# Approximate values from a learned model for known or invented materials (not first-principles results)

1. AlGaAs2(110) contacted by LaGe: ML-r2SCAN energy per unit interface area -0.4 J m⁻²
2. SiGe(001) contacted by V2H: ML-r2SCAN energy per unit interface area 0.8 J m⁻²
3. InGaAs2(001) contacted by TaIr3: ML-r2SCAN energy per unit interface area 1.4 J m⁻²
4. Cd2SeTe(001) contacted by ScPt3: ML-r2SCAN energy per unit interface area 0.7 J m⁻²
5. c-BN(110) contacted by HfW2: ML-r2SCAN energy per unit interface area 3.4 J m⁻²
6. Pd2B on ZnO(0001): ML-r2SCAN energy per unit interface area 0.8 J m⁻²
7. Si(001) contacted by Au2Pb, with C segregation: ML-r2SCAN energy per unit interface area 0.7 J m⁻²
8. Sc3Si5 on SiGe(110): ML-r2SCAN energy per unit interface area 0.7 J m⁻²
9. ZnO(000-1) contacted by LaPt2: ML-r2SCAN energy per unit interface area -1.6 J m⁻²
10. In2AsP(001) contacted by PtGe: ML-r2SCAN energy per unit interface area 0.6 J m⁻²
11. AlP(001) contacted by Au2Ga: ML-r2SCAN energy per unit interface area 0.5 J m⁻²
12. TaNi2Ga on ZnS(110): ML-r2SCAN energy per unit interface area 0.9 J m⁻²
13. β-Ga2O3(001) contacted by TaC: ML-r2SCAN energy per unit interface area 0.8 J m⁻²
14. 4H-SiC(000-1) contacted by Hf3Ge2: ML-r2SCAN energy per unit interface area 1.8 J m⁻²
15. InP(110) contacted by Pd2Si: ML-r2SCAN energy per unit interface area 0.9 J m⁻²
16. ScAu on InAs(110): ML-r2SCAN energy per unit interface area -0.2 J m⁻²